Estimates, from a fitted model

compound | ML-estimated band gap [eV]
KZn4As3 0.93
LiAuBr6 1.50
Mn3Ti2O5F4 3.00
ZnH2Mn2Te4 (P43212) 1.86
Al0.64In0.13Ga0.184B0.046N 4.17
NaCd3SbO6 2.80
K2EuSn2Bi2S9 1.42
Li0.88In0.8Sn0.12Se2 2.21